Surrogate-model predictions

the rhombohedral LaAlO3 (10-14)/cubic CdSe (110) interface was studied in ML-predicted r2SCAN+rVV10, where its work of interfacial separation equals 0.84 J/m2.
the cubic Pt (100)/orthorhombic NdScO3 (100) interface was studied in ML-predicted r2SCAN+rVV10 (remark: this method failed a lab check: work of separation), where its work of interfacial separation equals 2.09 J/m2.
the rhombohedral RbHoSe2 (0001)/orthorhombic V2MoO8 (010) interface was studied in ML-predicted r2SCAN+rVV10, where its work of interfacial separation equals 0.56 J/m2.
Within ML-predicted r2SCAN+rVV10, the cubic TaN (100)/orthorhombic FeAl3Si2 (001) interface is found to have a work of interfacial separation of 2.71 J/m2.
the hexagonal WC (10-10)/cubic ErMg (111) interface was studied in ML-predicted r2SCAN+rVV10, where its work of interfacial separation equals 3.62 J/m2.
Within ML-predicted r2SCAN+rVV10, the tetragonal MoSi2 (001)/rhombohedral As (0001) interface is found to have a work of interfacial separation of 0.97 J/m2.
Within ML-predicted r2SCAN+rVV10, the cubic Ag (111)/cubic Rh2P (111) interface is found to have a work of interfacial separation of 2.2 J/m2.
the cubic ZrRu (100)/hexagonal CdS (11-20) interface was studied in ML-predicted r2SCAN+rVV10 (remark: this method failed a lab check: work of separation), where its work of interfacial separation equals 2.45 J/m2.
Within ML-predicted r2SCAN+rVV10, the hexagonal PtSn (10-11)/tetragonal MgGeAs2 (001) interface (remark: this method failed a lab check: work of separation) is found to have a work of interfacial separation of 1.94 J/m2.
the cubic ScPtSb (110)/orthorhombic Sr2Nb2O7 (010) interface was studied in ML-predicted r2SCAN+rVV10, where its work of interfacial separation equals 0.83 J/m2.
Within ML-predicted r2SCAN+rVV10, the orthorhombic BaAg2 (112)/cubic TiC (100) interface is found to have a work of interfacial separation of 1.41 J/m2.
Cmcm Sr3Sn2O7(100) on P-43m Cu3TaTe4(100) was studied in ML-predicted r2SCAN+rVV10, where its work of interfacial separation equals 0.78 J/m2.
Within ML-predicted r2SCAN+rVV10, the hexagonal YCuO2 (11-20)/tetragonal Ba2CaWO6 (001) interface is found to have a work of interfacial separation of 1.61 J/m2.
Within ML-predicted r2SCAN+rVV10, R-3c Ba3W2O9(01-12) on Pnma YCrO3(100) is found to have a work of interfacial separation of 1.08 J/m2.
Im-3m Li(100) on P-62m CaAgAs(10-10) was studied in ML-predicted r2SCAN+rVV10 (remark: this method failed a lab check: work of separation), where its work of interfacial separation equals 1.73 J/m2.
Within ML-predicted r2SCAN+rVV10, I4/m XeIF7(001) on Fm-3m CdO(100) is found to have a work of interfacial separation of 0.2 J/m2.
Within ML-predicted r2SCAN+rVV10, the tetragonal V3B2 (201)/orthorhombic CaZrO3 (100) interface (remark: this method failed a lab check: work of separation) is found to have a work of interfacial separation of 2.6 J/m2.
Within ML-predicted r2SCAN+rVV10, P4/mbm Hf3Si2(110) on Fd-3m SrPd2(111) is found to have a work of interfacial separation of 2.84 J/m2.
Within ML-predicted r2SCAN+rVV10, the tetragonal TaO2 (101)/orthorhombic Cu3Sn (100) interface is found to have a work of interfacial separation of 1.88 J/m2.
the tetragonal Hf5Te4 (100)/orthorhombic Sr3P4 (010) interface was studied in ML-predicted r2SCAN+rVV10 (remark: this method failed a lab check: work of separation), where its work of interfacial separation equals 0.68 J/m2.
Within ML-predicted r2SCAN+rVV10, the rhombohedral Bi (0001)/hexagonal NbN (10-11) interface is found to have a work of interfacial separation of 1.53 J/m2.
the tetragonal HfSiO4 (101)/tetragonal CuPN2 (101) interface was studied in ML-predicted r2SCAN+rVV10, where its work of interfacial separation equals 1.41 J/m2.
the TaN (10-10) (P-62m)/cubic NaI (100) interface was studied in ML-predicted r2SCAN+rVV10 (remark: this method failed a lab check: work of separation), where its work of interfacial separation equals 0.81 J/m2.
the cubic YMg (111)/cubic MgAu (111) interface was studied in ML-predicted r2SCAN+rVV10, where its work of interfacial separation equals 2.89 J/m2.